Output of a DFT surrogate for possibly hypothetical materials (not simulated directly):

| crystal | symmetry | theory | electronic part of the relative permittivity (ε_el) |
|---|---|---|---|
| MgCa₂RaSi₂O₈ | P3̄ | ML-HSE06 | 3.03 |